Output of a DFT surrogate for real and hypothetical materials (not calculations):

With ML-r2SCAN+U and HSE06, we obtain for SiCr₂O₄Br₂ in Pnma, no. 62 an electronic dielectric constant of 3.68. Calculations on Ga₂CdTeSe₃ in P1, no. 1 with ML-DFT-HSE06 yield an electronic dielectric constant of 6.87.